entry: MgZrS3 | ML-estimated electron affinity | 3.74 electronvolts
Similarly, the ML-estimated electron affinity EA of CsAg [Pm-3m] is 1.4 eV.